Estimated by a model fitted to DFT

Q: What does ML-r2SCAN+rVV10 give for cubic AlAs(111)A grown on orthorhombic RuAs2(010)?
A: The work of interfacial separation is 1.13 J m-2.

Task: estimate the ML-r2SCAN+rVV10 result for γ-Ni(100) grown on tetragonal MnIr(110).
Answer: work of interfacial separation 4.43 J m-2